# ML estimates for known or invented materials (not calculations)

Calculations on hexagonal Ru (0001) with a tetragonal Zr2Ni (110) overlayer, lattice match 3 with ML-r2SCAN+rVV10 yield a contact potential across the interface of -1.7 eV.
Calculations on ZnBeSn2N4 [I-4] with ML-r2SCAN meta-GGA yield a highest electromechanical coupling constant K² (thickness mode) of 0.7 %.
Calculations on Ni6ZnHf [P4/mmm] with ML-r2SCAN meta-GGA yield an E_coh with spin-orbit coupling of 4.7 eV/atom.
With ML-r2SCAN shifted to the HSE06 gap, we obtain for YCsO2 [Fd-3m] a refractive index at 589 nm of 1.9.